CaMg2Fe12O21 (Cm) by ML-hybrid DFT (HSE06) → predicted band gap including spin-orbit coupling 2.69 eV
Ni9Ag27Sb2As6W4 (Pm) by ML-DFT (r2SCAN) → predicted band gap including spin-orbit coupling 0.00 eV